ML-r2SCAN + spin-orbit coupling gives C9H15SrO [P21] a r2SCAN Eg w/ SOC of 3.6 eV.
ML-r²SCAN gives BaSrTl [P-6m2] a R at λ = 550 nm of 52 %.
ML-r2SCAN+U predicts that FeHfTeO6 [P4_2nm, No. 102] has a shear wave velocity of 3.4 km s⁻¹.
ML-r2SCAN+rVV10 gives Mg10H17N3O5 [P-1, No. 2] a ΔE(VB1–VB2) of 0.01 eV.
ML-r²SCAN predicts that TaSiAs [P4/nmm] has an imaginary part of the interband dielectric function at 1.5 eV of 13.
ML-r²SCAN predicts that Cu3Zn4Ga [Pmma] has an imaginary part of the interband dielectric function at 5 eV of 5.2.
ML-r²SCAN gives Ni3SnC [I4_122, No. 98] a R at λ = 550 nm of 48 %.
ML-r²SCAN gives Ba2Ir3O9 [I23, No. 197] a mass per unit volume of 8.3 g/cc.